Estimated by a model fitted to DFT

Calculations on Zr at a site normally held by Ti paired with one Be atom in place of a host Sr atom at nearest-neighbour distance in tetragonal SrTiO3 with ML-estimated HSE06 yield a binding energy (positive if they attract) (Be_Sr(+1) + Zr_Ti(0) → Be_Sr–Zr_Ti(+1)) of 0.08 eV. With estimated HSE06, we obtain for the Ge_B-V_N pair in h-BN [P63/mmc] an energy lowering upon pairing, Ge_B(-1) + v_N(0) → Ge_B–v_N(-1) of 4.25 eV.